Estimated by a model fitted to DFT

Formula & Symmetry & Case & Method & Result \\
\hline
monoclinic HfO2 & P21/c & extra, interstitial Li atom beside Ta on the Hf site & estimated HSE06 & binding energy for Ta_Hf(0) + Li_i(+1) → Ta_Hf–Li_i(+1) 0.18 eV \\
hexagonal GaN & - & Se at a N site next to an extra, interstitial Ga atom & estimated HSE06 & stabilization energy of the pair in Se_N(+1) + Ga_i(+1) + 2 e⁻ → Se_N–Ga_i(0) -0.15 eV \\
4H-SiC & P63mc & Ga on the C sublattice in the first coordination shell of C at an interstitial site & ML-predicted HSE06 & binding energy (positive if they attract) (Ga_C(+1) + C_i(+2) → Ga_C–C_i(+3)) 2.22 eV \\
In0.5Ga0.5As, with In and Ga in alternate (001) planes (the real alloy is mostly random) & - & complex of Be substituting for Ga and substitutional Lu on the In sublattice & surrogate HSE06 & binding energy (positive if they attract) (Fermi level at the valence band's top) 0.01 eV \\